Predictions of a model fitted to DFT:

Calculations on RuInGa2 (I-4m2) with ML-r²SCAN yield a bulk modulus K of 121 GPa.
With ML-r²SCAN, we obtain for KNiAl (P6̄2m) a bulk modulus K of 23.8 GPa.
Calculations on TiTaB₄ (P6/mmm) with ML-r²SCAN yield a bulk modulus K of 291 GPa.
With ML-r²SCAN, we obtain for La5Mn7Ag30Pd35 (P31m) a bulk modulus K of 121 GPa.
With ML-r²SCAN, we obtain for MgPd₄In₃ (I4/mmm) a bulk modulus K of 128 GPa.
With ML-r²SCAN, we obtain for Hf₅S₄ (I4/m) a bulk modulus K of 108 GPa.
With ML-r²SCAN, we obtain for Pt₉Ag₁₇Sb (P2/m) a bulk modulus K of 146 GPa.
Calculations on Li₁₃LaHf₅N₁₂ (P31m) with ML-r²SCAN yield a bulk modulus K of 137 GPa.
Calculations on K₂NpO₂Cl₄ (C2/m) with ML-r²SCAN+rVV10 yield a bulk modulus K of 19.4 GPa.
Calculations on Ti₆Sn₂N (Pmmm) with ML-r²SCAN yield a bulk modulus K of 132 GPa.
With ML-r²SCAN, we obtain for Mg₂Ru₃Sb (P3̄m1) a bulk modulus K of 163 GPa.
Calculations on Y₂GaRuAl₄ (Amm2) with ML-r²SCAN yield a bulk modulus K of 92 GPa.
With ML-r²SCAN, we obtain for Ge₅Si₂Te (I4/mcm) a bulk modulus K of 59 GPa.
With ML-r²SCAN, we obtain for Mn6Cr4Ni3MoW3 (Pnma) a bulk modulus K of 163 GPa.
Calculations on ordered RbBr₀.₂₅Cl₀.₇₅ (Im3̄m) with ML-r²SCAN+rVV10 yield a bulk modulus K of 18.0 GPa.
Calculations on Sr₃MnNb₂O₉ (P3̄m1) with ML-r²SCAN+U yield a bulk modulus K of 148 GPa.